Approximate values: calculated results with some random noise added.

If you need the migration barrier for 3D percolation for Ca migration by the interstitial mechanism in In2O3 (Ia-3, bixbyite, charge +2), approximate r²SCAN gives about 1.31 eV.
When In migration by the vacancy mechanism in MgO (Fm-3m, rock-salt, on Mg's site, paired with a vacancy of Mg, charge -1) is treated with approximate r²SCAN, the migration barrier for 3D percolation is 1.9 eV.
Within approximate r²SCAN, the migration barrier for 3D percolation for migration of the nickel interstitial in corundum aluminium oxide (R-3c, neutral) comes to about 1.56 eV.
Going by approximate r²SCAN, the migration barrier for 3D percolation for migration of the Cl_Te–V_Te pair in zinc-blende ZnTe (F-43m, +1 charge state) should be 1.8 eV.
Method: approximate HSE; property: migration barrier for 3D percolation; structure: migration of the zinc interstitial in corundum aluminium oxide (R-3c, +2 charge state); value: about 1.98 eV.
